Machine-learning estimates, not calculations

Formula, Method, Remark, Result
Fm-3m NiSi2(110) on Cmcm ZrGe2(021), ML-estimated r2SCAN+rVV10, -, work of separation per unit area 1.87 J/m^2
TaN(10-10) [P-6m2]/Ta₂B(001) stack, ML-estimated r2SCAN+rVV10, -, work of separation per unit area 4.23 J/m^2
Na(110) bonded to B-terminated aluminium diboride-type NbB₂(0001), ML-estimated r2SCAN+rVV10, "this method has passed no lab check, and failed one on pairs that react", interface separation energy 1.94 J/m^2
Ti₃InN(111)/PdCu₃(110) stack, ML-estimated r2SCAN+rVV10, -, work of separation per unit area 3.82 J/m^2
TiC(100)/cubic La(111) stack, ML-estimated r2SCAN+rVV10, -, work of separation per unit area 2.44 J/m^2
I41md TaP(001) on Fd-3m ZnAl2S4(100), ML-estimated r2SCAN+rVV10, this method failed a lab check: work of separation, work of separation per unit area 2.46 J/m^2
P63/mmc CuS(0001) on I4/mcm Ta2Si(112), ML-estimated r2SCAN+rVV10, -, work of separation per unit area 3.57 J/m^2
Hf₂Ge(112)/BeSe(110) stack, ML-estimated r2SCAN+rVV10, this method failed a lab check: work of separation, work of separation per unit area 1.47 J/m^2